## Cs1 F9 Mo3 (P-3)
ML-hybrid DFT (HSE06) results
estimated Eg: 3.16 eV

## C₁₀H₁₀CuF₆O₆ (P-1)
ML-hybrid DFT (HSE06) results
estimated Eg: 4.33 eV

## O2 Pd1 Se4 Ta2 (C2/m)
ML-hybrid DFT (HSE06) results
estimated Eg: 0.00 eV

## RbBaSrZn2AuSe5 (Pnma)
ML-hybrid DFT (HSE06) results
estimated Eg: 2.15 eV

## H12 Mo1 N4 O4 Pd1 (I4₁/amd)
ML-hybrid DFT (HSE06) results
estimated Eg: 4.54 eV

## In1 Mo6 Te6 (C2/m)
ML-hybrid DFT (HSE06) results
estimated Eg: 0.00 eV

## Ba7 Cr4 Se16 Sn1 Zn1 (P2/m)
ML-GW (G₀W₀@r2SCAN) results
estimated Eg: 1.39 eV

## Ga1 Mn1 Pd1 Te3 (Cm)
ML-hybrid DFT (HSE06) results
estimated Eg: 0.00 eV

## Hg7 Mn1 S8 Te8 Zn8 (P-1)
ML-hybrid DFT (HSE06) results
estimated Eg: 1.21 eV

## Ga1 Ge1 H1 Sr1 (R3m)
ML-HSE06+D3 results
estimated Eg: 1.03 eV

## copper cadmium germanium sulfide (Cu₂CdGeS₄) (Pmn2₁)
ML-GW (G₀W₀@r2SCAN) results
estimated Eg: 1.13 eV

## O12 Te1 Y6 (I4₁/a)
ML-hybrid DFT (HSE06) results
estimated Eg: 4.75 eV